# Neural-network predictions (not calculations)

When O2Zn (Pnnm) is calculated with ML-r2SCAN and HSE06, the electronic polarizability volume is 3.22 Å³ per formula unit.

When Zn2MnTe3 (P3m1) is calculated with ML-r2SCAN and r2SCAN+rVV10, the electronic polarizability volume is 29.0 Å³ per formula unit.

When I5TeTh2 (P6_322) is calculated with ML-r2SCAN and r2SCAN+rVV10, the electronic polarizability volume is 54.4 Å³ per formula unit.

We ran ML-HSE06 on Hf3S2Se6Si (P2) and found that its electronic polarizability volume is 48.7 Å³ per formula unit.

When HO5PZn2 (P-1) is calculated with ML-HSE06, the electronic polarizability volume is 8.9 Å³ per formula unit.

When CrFe2P14Pb2Ru (P-1) is calculated with ML-HSE06, the electronic polarizability volume is 56.7 Å³ per formula unit.

When SnNi(SeO3)2 (I41/a) is calculated with ML-r2SCAN+U and HSE06, the electronic polarizability volume is 16.0 Å³ per formula unit.

We ran ML-r²SCAN on Eu2H60Mg9OsW6 (P-3) and found that its electronic polarizability volume is 70 Å³ per formula unit.